Compound, Space group, System, Functional, Ionization potential (IP) [eV]
monoclinic Ni5Cu2O7(401) surface, No. 12, -, ML-r2SCAN, 4.6
KGeTaO5, Pnma, (001) surface, ML-r2SCAN+rVV10, 6.1
triclinic Na2CrCO2F6(001) surface, No. 2, -, ML-r2SCAN, 7.2
rhombohedral EuCoBr6(11-20) surface, No. 155, -, ML-r2SCAN, 7.3
orthorhombic CaLa2H8(011) surface, No. 71, -, ML-r2SCAN, 5.1
trigonal MgBe2(PO4)2(0001) surface, No. 163, -, ML-r2SCAN, 7.1
MnN2O2, P21/m, (10-1) surface, ML-r2SCAN+rVV10, 5.1
orthorhombic Mn2Sc2S5(110) surface, No. 17, -, ML-r2SCAN+rVV10, 5.6
rhombohedral K4YNp3S8(11-23) surface, No. 166, -, ML-r2SCAN+rVV10, 3.1
hexagonal InGaS3(10-11) surface, No. 169, -, ML-r2SCAN+rVV10, 6.2
LiPN2, I-42d, (310) surface, ML-r2SCAN+rVV10, 5.5
tetragonal Li2ZnSiS4(211) surface, No. 121, -, ML-r2SCAN+rVV10, 5.9